Estimated by a model fitted to DFT

With ML-predicted r2SCAN meta-GGA, we obtain for interstitial ruthenium (Ruᵢ) diffusion in HfSiO₄ (I4₁/amd) (zircon-type, charge state 0) a migration barrier of 1.1 eV.
With surrogate HSE06 hybrid DFT, we obtain for Br migration by the interstitial mechanism in CaF2 (Fm-3m) (fluorite-type, charge +1) a migration barrier of 1.16 eV.
With ML-predicted HSE06 hybrid DFT, we obtain for interstitial aluminum (Alᵢ) diffusion in ZnTe (F4̄3m) (zinc-blende, charge state +1) a migration barrier of 1.01 eV.
With ML-predicted HSE06 hybrid DFT, we obtain for Se migration by the vacancy mechanism in La2O3 (P-3m1) (hexagonal, on O's site, paired with a vacancy of O, charge 0) a migration barrier of 3.08 eV.